These notes report only estimates from a machine-learned model of what the named methods would give, not calculations or measurements. Some random noise has been added.

If ML-predicted HSE06 is used for a vacancy with three P on neighbouring lattice sites in silicon with a single Co interstitial attached, the resulting attachment energy (one extra neutral interstitial joining a neutral cluster, positive if bound) is about 3.40 eV.
Evaluating the neutral-interstitial binding energy for an extra Mo atom between lattice sites held at a cluster of four Sn substituted next to a vacancy in silicon with ML-predicted HSE06 gives 2.1 eV.
The total vacancy-dopant binding energy for a single BTeV defect in Si (Fd-3m) (remark: all defects neutral), according to ML-predicted HSE06, is about 3.75 eV.
The ML-predicted HSE06 number for the stepwise interstitial binding energy of the defect in Ge (Fd-3m) made by adding Pd at an interstitial site to the vacancy-centred Bi2V cluster (remark: all defects neutral) is 2.0 eV.
Using ML-predicted HSE06, we find that the overall binding energy for the vacancy-centred AsTe2V cluster in germanium (remark: all defects neutral) is about 6.03 eV.
